Estimated by a model fitted to DFT

* hexagonal GaN, defect pair of Mo on the Ga site and an interstitial H atom: surrogate HSE06 binding energy of the complex (positive if bound) for Fermi energy at mid-gap -0.02 eV
* polar orthorhombic HfO<sub>2</sub> [Pca2<sub>1</sub>], defect pair of K on the Hf site and N on the O site: ML-predicted HSE06 binding energy of the complex (positive if bound) for (K<sub>Hf</sub>–N<sub>O</sub>) (q = -4) from K<sub>Hf</sub> (q = -3) + N<sub>O</sub> (q = -1) -0.87 eV
* α-quartz SiO<sub>2</sub> [P3<sub>2</sub>21], defect pair of Te on the O site and an O self-interstitial: surrogate HSE06 binding energy of the complex (positive if bound) for (Te<sub>O</sub>–O<sub>i</sub>) (q = -1) from Te<sub>O</sub> (q = 0) + O<sub>i</sub> (q = -1) 1.99 eV
* ordered Hf<sub>0.5</sub>Zr<sub>0.5</sub>O<sub>2</sub> [Pc], defect pair of Ga on the O site and Na on the Zr site, ordered alloy structure: ML-estimated HSE06 binding energy of the complex (positive if bound) for (Ga<sub>O</sub>–Na<sub>Zr</sub>) (q = -4) from Ga<sub>O</sub> (q = -1) + Na<sub>Zr</sub> (q = -3) -0.01 eV
* beta-Si3N4 [P63/m], vacancy of N next to interstitial O: ML-HSE06 binding energy of the complex (positive if bound) for (V<sub>N</sub>–O<sub>i</sub>) (q = -3) from V<sub>N</sub> (q = -1) + O<sub>i</sub> (q = -2) 0.35 eV
* 4H-SiC [P63mc], Ga on C's site next to interstitial C: estimated HSE06 binding energy of the complex (positive if bound) for (Ga<sub>C</sub>–C<sub>i</sub>) (q = -1) from Ga<sub>C</sub> (q = -1) + C<sub>i</sub> (q = 0) 0.82 eV
* bixbyite In<sub>2</sub>O<sub>3</sub>, defect pair of As on the In site and W on the In site: estimated HSE06 binding energy of the complex (positive if bound) for (As<sub>In</sub>–W<sub>In</sub>) (q = +3) from As<sub>In</sub> (q = 0) + W<sub>In</sub> (q = +3) 0.66 eV
* monoclinic ZrO<sub>2</sub> [P2<sub>1</sub>/c], defect pair of Be on the Zr site and an interstitial Li atom: estimated HSE06 binding energy of the complex (positive if bound) for (Be<sub>Zr</sub>–Li<sub>i</sub>) (q = +1) from Be<sub>Zr</sub> (q = 0) + Li<sub>i</sub> (q = +1) 1.19 eV